Wherever a method is named below, the value is a machine-learned estimate of what it would give, not a calculation or measurement. Some random noise has been added.

In the case of the ErS (relaxed from COD 1527342)/Si (111) interface with the Ta interstitial (remark: an idealized interface), the best-site segregation energy (interface minus semiconductor interior) from estimated r2SCAN is -2.9 eV.
Checked the estimated HSE06 complex binding energy (positive = bound) for neutral defects for the F$_{i}$–P$_{N}$ complex in zinc-blende boron nitride and got 1.86 eV.
At the estimated r2SCAN level, the interfacial dopant segregation energy for the S_Si substitutional defect located at the Si (110)/YB12 boundary (remark: an idealized interface) is about -2.4 eV.
The short answer is that the estimated r²SCAN+rVV10 work of adhesion (energy per area to part the interface into relaxed surfaces, leaving the impurity where the energy is lower) for an overlayer of In (101) on RuO2 (110) (rutile type) with C at 0.40 monolayer coverage at the buried interface (remark: this method has passed no lab check, and failed one on pairs that react) is 1.1 J/m².
The estimated r2SCAN minimum segregation energy (interface minus semiconductor interior, at the most favourable site) for the ZrPt3/Ge (110) interface with a single Nb interstitial (remark: an idealized interface) is -2.8 eV.
Checked the estimated HSE06 binding energy (positive means attraction) for neutral defects for substitutional P on the O site complexed with substitutional Ca on the Si site (PO–CaSi) in O4 Si1 Zr1 (I4_1/amd) and got 5.26 eV.
Question: For the GdSi/Ge (001) interface with one Mn atom in an interstitial position (remark: an idealized interface), what is the interfacial dopant segregation energy in estimated r2SCAN? Answer: -3.6 eV.
Evaluating the relaxed separation energy per unit area for the Co (0001)/HfO2 (111) (baddeleyite structure) junction incorporating 8.2 Mg atoms per square nanometre (remark: this method failed a lab check: a work of adhesion's change between two substrates) with estimated r²SCAN+rVV10 gives 1.16 J/m².
Checked the estimated r2SCAN relaxed separation work (lower of the values for leaving the impurity on the film or on the substrate) for a film of Ga (010) on CoSi (001) (FeSi type) with 1.4e15 atoms/cm² of S at the interface (remark: not checked against measurements) and got 1.16 J/m².
